A machine-learned model estimated all of the following values to approximate the stated functional; they are not calculations or measurements. Some random noise has been added.

We consider a defect pair of scandium in an interstitial position and a nitrogen-for-tellurium substitution (Sc_i–N_Te) in TeZn, for which the ML-predicted DFT-HSE06 pair binding energy (> 0 is attractive) for neutral pair from neutral constituents is 2.43 eV.
For a system consisting of the copper-nickel pair (Cu(i)–Ni(i)) in diamond-cubic Ge (Fd-3m), the ML-predicted DFT-HSE06 E_bind for neutral pair from neutral constituents (> 0 is attractive) is 0.2 eV.
Note on the Na–Li complex (Na<sub>Zr</sub>–Li<sub>Hf</sub>) in monoclinic ordered Hf<sub>0.5</sub>Zr<sub>0.5</sub>O<sub>2</sub> (Pc, monoclinic, an ordered alloy): E<sub>b</sub> (neutral defects, positive means attraction) with ML-predicted DFT-HSE06 is 0.7 eV.
Applied to Na(110) on rhombohedral perovskite-type LaAlO3(11-20) with 6.2e14 atoms/cm² of Ti where the two meet (remark: this method failed a lab check: a work of adhesion's change between two substrates), ML-predicted r2SCAN+rVV10 gives the work of separation (relaxed, with the impurity staying on whichever surface gives the lower energy) as 0.7 J/m2.
Based on ML-predicted DFT-r2SCAN, the work of separation for the Ir(111)/Al2O3(01-12) (corundum type) stack with Mg at 6.2 atoms per nm² between the layers (remark: not checked against measurements) is estimated at 1.7 J/m2.
For the dopant-decorated vacancy In2SbV in Ge, ML-predicted DFT-HSE06 gives the overall cluster binding energy (all species neutral, positive when more stable than the fully separated parts) as about 3.64 eV.
The ML-predicted DFT-r2SCAN data give the interfacial segregation energy (energy at the preferred interface site, taking the semiconductor interior as zero) for an interstitial F atom at the Ge(001) face beneath a layer of TiPt3 (relaxed from COD 1539263) (remark: an idealized interface) as about -0.2 eV.
[ML-predicted DFT-HSE06] The complex binding energy (neutral pair from neutral constituents, positive if bound) for the (Ptᵢ–Cuᵢ) defect complex in silicon-I is 1.1 eV.
For a vacancy–Y defect pair (V(N)–Y(Si)) in beta-Si3N4, the binding energy (positive if they attract) (between neutral defects) at the ML-predicted DFT-HSE06 level of theory is about 5.0 eV.
The segregation energy (best interface site versus semiconductor bulk, negative values favour pile-up) for Se at a site normally held by Si at the TiAl (L10)/SiGe(110) interface (remark: an idealized interface), according to ML-predicted DFT-r2SCAN, is -2.4 eV.
Applied to an interstitial S atom at the a-Al2O3/Si3Ge(001) interface (remark: an idealized interface; a learned potential made the glass), ML-predicted DFT-r2SCAN gives the segregation energy (energy change on moving the dopant from inside the semiconductor to its most stable interface site) as about -0.4 eV.
ML-predicted r2SCAN+rVV10 | Ta(110) in contact with Fe2P-type Pd2Si(10-11) across an interface containing 3.5e14 atoms/cm² of N (remark: this method has passed no lab check, and failed one on pairs that react) | relaxed interfacial work of separation | about 2.9 J/m2
ML-predicted DFT-r2SCAN interfacial segregation energy (energy at the preferred interface site, taking the semiconductor interior as zero) for the Nb_i defect in the interfacial region of NbGe2/SiGe(110) (remark: an idealized interface): -2.4 eV.
What does ML-predicted DFT-r2SCAN give for the segregation energy (energy change on moving the dopant from inside the semiconductor to its most stable interface site) of Bi occupying one Si site at the junction of Pd and Si(111) (remark: an idealized interface)? -1.3 eV.
